Estimates for ideal, clean interfaces

the Ta$_{2}$Si(112)/ZrB$_{12}$(111) interface was studied in ML-predicted r2SCAN+rVV10, where its work of separation W$_{sep}$ equals 5.22 J/m². Within ML-predicted r2SCAN+rVV10, the Er(10$\bar{1}$0)/Gd$_{3}$GaO$_{6}$(110) interface (remark: this method failed a lab check: work of separation) is found to have a work of separation W$_{sep}$ of 2.56 J/m².